Crystal	Space group	System	Method	Remark	Result
Cs3V15S17	P63/m	-	ML-r²SCAN+rVV10	-	G-modulus 27.9 GPa
Zr₂FeAsSe₂(101) slab	C2, monoclinic	-	ML-r2SCAN	-	WF 4.06 eV
UGe₃	Cmcm, orthorhombic	-	ML-r2SCAN	-	free-carrier plasma frequency 2.64 eV
MgAl₂CuHg₂S₆(010) slab	Pna2₁, orthorhombic	from the bulk band edges	ML-HSE06	-	ionization potential 6.15 eV
a-HfO₂ covered by Pd₃Ir	-	-	ML-r2SCAN	a learned potential made the glass; this method failed a lab check	effective work function (EWF) 4.77 eV
a-Al₀.₅₁Si₀.₃₇Ti₀.₁₂O₁.₇₄₅	-	-	ML-HSE06	a learned potential made the glass	estimated Eg (with band tails) 4.49 eV
a-HfO₂ covered by Ru₃Ni, interfacial oxygen 4.5 nm⁻²	-	-	ML-r2SCAN	a learned potential made the glass	unrelaxed work of separation 2.20 J m-2
La₀.₅Y₀.₅Al₀.₅In₀.₅O₃/BiGaO₃ heterojunction, coherently strained to (001)-oriented NdGaO₃	-	-	an ML model of a dielectric-dependent hybrid with spin–orbit coupling	this method failed a lab check	valence-band edge of La₀.₅Y₀.₅Al₀.₅In₀.₅O₃ above that of BiGaO₃ -1.21 eV